{"compound": "HfSi in contact with InAlP₂(110)", "method": "ML-r²SCAN", "interface energy [J/m2]": 0.80}
{"compound": "RuO₂ in contact with β-Ga₂O₃(2̄01)", "method": "ML-r²SCAN", "interface energy [J/m2]": 1.43}
{"compound": "Ti3Ga on AlN(10-10)", "method": "ML-r²SCAN", "interface energy [J/m2]": 1.40}
{"compound": "Y₂Au in contact with InGaP₂(110)", "method": "ML-r²SCAN", "interface energy [J/m2]": -1.63}